Rough figures, taken from calculations and perturbed at random.

The approximate r2SCAN meta-GGA value of the solute–vacancy binding energy E_b (E_b > 0 for attraction) for the indium–vacancy pair moving on the tantalum sublattice in bcc Ta is about 0.29 eV.
Property: solute–vacancy binding energy E_b (E_b > 0 for attraction); system: Co migration by the vacancy mechanism in Pt (Fm-3m, fcc, on Pt's site, paired with a vacancy of Pt) (remark: In r2SCAN the guest polarises the host, so that the supercell has 24 Bohr magnetons at the lowest form, and 20 at the saddle; The program warned of saddle_point at the lowest form or on the highest hop, so an electronic state may not be the lowest); approximate r2SCAN meta-GGA value: about 0.1 eV.
For the indium–vacancy pair moving on the platinum sublattice in fcc Pt, approximate r2SCAN meta-GGA gives the solute–vacancy binding energy E_b (E_b > 0 for attraction) as about 0.0 eV.
The approximate r2SCAN meta-GGA solute–vacancy binding energy E_b (E_b > 0 for attraction) for Ag migration by the vacancy mechanism in Nb (Im-3m, bcc, on Nb's site, paired with a vacancy of Nb) is about 0.23 eV.
Based on approximate r2SCAN meta-GGA, the solute–vacancy binding energy E_b (E_b > 0 for attraction) for the indium–vacancy pair moving on the rhodium sublattice in fcc Rh is estimated at 0.25 eV.
The approximate r2SCAN meta-GGA functional places the solute–vacancy binding energy E_b (E_b > 0 for attraction) for the magnesium–vacancy pair moving on the copper sublattice in fcc Cu at 0.14 eV.
Here the solute–vacancy binding energy E_b (E_b > 0 for attraction) for the nickel–vacancy pair moving on the copper sublattice in fcc Cu is given by approximate r2SCAN meta-GGA as 0.03 eV.
Q: What is the approximate r2SCAN meta-GGA solute–vacancy binding energy E_b (E_b > 0 for attraction) for the germanium–vacancy pair moving on the tantalum sublattice in bcc Ta? A: about 0.45 eV.
For the zirconium–vacancy pair moving on the aluminum sublattice in fcc Al, the approximate r2SCAN meta-GGA solute–vacancy binding energy E_b (E_b > 0 for attraction) is 0.15 eV.
The solute–vacancy binding energy E_b (E_b > 0 for attraction) that approximate r2SCAN meta-GGA assigns to the palladium–vacancy pair moving on the copper sublattice in fcc Cu is 0.00 eV.
Note that the approximate r2SCAN meta-GGA solute–vacancy binding energy E_b (E_b > 0 for attraction) for the palladium–vacancy pair moving on the nickel sublattice in fcc Ni is about 0.17 eV.
Using approximate r2SCAN meta-GGA, we find that the solute–vacancy binding energy E_b (E_b > 0 for attraction) for the niobium–vacancy pair moving on the ruthenium sublattice in hcp Ru is about 0.2 eV.
